Machine-learning estimates, not calculations

Calculations on the Vac_Ga–Cl_i center in cubic GaP with ML-hybrid DFT (HSE06) yield a pairing energy (positive means attraction) for neutral pair from neutral constituents of 2.72 eV.
With ML-predicted hybrid DFT (HSE06), we obtain for the Fe_Sn–N_i center in tetragonal SnO a pairing energy (positive means attraction) for Fe_Sn^{×} + N_i^{•} -> (Fe_Sn-N_i)^{•} of 0.6 eV.
With ML-predicted hybrid DFT (HSE06), we obtain for Nb on La's site next to S on O's site in hexagonal La2O3 [P-3m1] a pairing energy (positive means attraction) for Nb_La^{••} + S_O^{••••••} -> (Nb_La-S_O)^{••••••••} of -0.42 eV.
With ML-estimated hybrid DFT (HSE06), we obtain for the O_Si–Sb_Si center in diamond cubic Si [Fd-3m] a pairing energy (positive means attraction) for O_Si′ + Sb_Si^{•} + e⁻ -> (O_Si-Sb_Si)′ of 1.58 eV.